A machine-learned model estimated all of the following values to approximate the stated functional; they are not calculations or measurements. Some random noise has been added.

Question: For an extra silver atom between lattice sites sitting between the CoSi2 (fluorite type) film and the Si(110) surface (remark: an idealized interface), what is the segregation energy (minimum dopant energy over interface sites minus its energy within the semiconductor) in ML-estimated r2SCAN? Answer: about -1.66 eV.
If you need the Eb (neutral defects, positive means attraction) for Ni on a lattice site next to Pt on a lattice site in diamond (C), ML-estimated HSE06 gives 2.7 eV.
For sulfur substituting for Si sitting between the a-Hf0.5Zr0.5O1.45N0.36 film and the Si(100) surface (remark: an idealized interface; a learned potential made the glass), the best-site segregation energy at the ML-estimated r2SCAN level of theory is about -1.90 eV.
Within the ML-estimated HSE06 approximation, the binding energy (positive if they attract) (between neutral defects) for Ga on Si's site next to interstitial Mn in 4H-SiC (P63mc) takes the value 3.2 eV.
Here the segregation energy per dopant atom for a substitutional boron atom at an interface site in the LaPd3/SiGe(100) stack (remark: an idealized interface) is given by ML-estimated r2SCAN as about -0.8 eV.
Using ML-estimated r2SCAN, we find that the relaxed work of separation (impurity left on the energetically preferred surface) for the interface between Sr(111) and C-terminated WC(0001) (tungsten carbide structure) containing 0.43 ML of hydrogen (remark: not checked against measurements) is 3.5 J/m^2.
